- cubic BaTe(100)/tetragonal TiAl(001) interface: ML-r²SCAN+rVV10 (remark: this method failed a lab check) work of separation 1.5 J/m²
- tetragonal InGaAs$_2$(100) [zincblende (110)]/chalcopyrite AgAlTe$_2$(101) interface: ML-r²SCAN+rVV10 (remark: this method failed a lab check) work of separation 0.6 J/m²
- cubic TaN(100)/orthorhombic BaMgF$_4$(010) interface: ML-r²SCAN+rVV10 (remark: this method failed a lab check) work of separation 0.7 J/m²
- rhombohedral TlBiS$_2$(01$\bar{1}$2)/orthorhombic Sr$_3$P$_4$(110) interface: ML-r²SCAN+rVV10 (remark: this method failed a lab check) work of separation 0.8 J/m²
- Fm-3m NdSe(100) on Pnma BeAl2O4(100): ML-r²SCAN+rVV10 (remark: this method failed a lab check) work of separation 1.5 J/m²
- tetragonal LiOH(001)/orthorhombic Mo$_2$C(010) interface: ML-r²SCAN+rVV10 (remark: this method failed a lab check) work of separation 1.2 J/m²
- 3C-Ag(100)/tetragonal MnF$_2$(101) interface: ML-r²SCAN+rVV10 (remark: this method failed a lab check) work of separation 0.7 J/m²
- Fm-3m LiI(100) on P-4m2 CdZnTe2(100) [zincblende (110)]: ML-r²SCAN+rVV10 (remark: this method failed a lab check) work of separation 0.2 J/m²